Machine-learning estimates, not calculations

Q: What does ML-estimated DFT-HSE06 give for the C–Na complex (C_{i}–Na_{i}) in w-AlN?
A: The pairing energy ((C_{i}-Na_{i})[-] from C_{i}[2-] + Na_{i}[+], energy released on pairing) is 2.04 eV.

Q: What does estimated DFT-HSE06 give for the Al–Zn complex (Al_{Ga}–Zn_{In}) in monoclinic InGaZnO4 (P2/m) (an ordered alloy)?
A: The pairing energy ((Al_{Ga}-Zn_{In})[0] from Al_{Ga}[0] + Zn_{In}[0], energy released on pairing) is 0.05 eV.

Task: estimate the ML-DFT-HSE06 result for diffusion of interstitial Mo in orthorhombic Si2N2O (Cmc2_1) (orthorhombic, net charge 0).
Answer: migration barrier 0.65 eV

Task: estimate the ML-estimated DFT-HSE06 result for a pair made of interstitial Cu and interstitial vanadium in diamond (C) (remark: shallow levels aren't counted).
Answer: (0/-) charge transition level below the CBM 0.39 eV

Q: What does ML-estimated DFT-HSE06 give for Cl on N's site next to Sn on Ga's site in wurtzite GaN (P63mc)?
A: The pairing energy (neutral defects, energy released on pairing) is 0.42 eV.

Q: What does estimated DFT-HSE06 give for the Zn–Zr complex (Zn_{Hf}–Zr_{O}) in monoclinic ordered Hf0.5Zr0.5O2 (Pc) (an ordered alloy)?
A: The pairing energy ((Zn_{Hf}-Zr_{O})[2-] from Zn_{Hf}[2-] + Zr_{O}[0], energy released on pairing) is 1.7 eV.

Q: What does ML-predicted DFT-HSE06 give for Li on Ge's site next to interstitial Na in diamond-cubic Ge (Fd-3m)?
A: The pairing energy ((Li_{Ge}-Na_{i})[0] from Li_{Ge}[-] + Na_{i}[+], energy released on pairing) is 0.69 eV.

Task: estimate the ML-estimated DFT-HSE06 result for the Cl–Si complex (Cl_{N}–Si_{N}) in hexagonal BN.
Answer: pairing energy ((Cl_{N}-Si_{N})[0] from Cl_{N}[+] + Si_{N}[-], energy released on pairing) 1.62 eV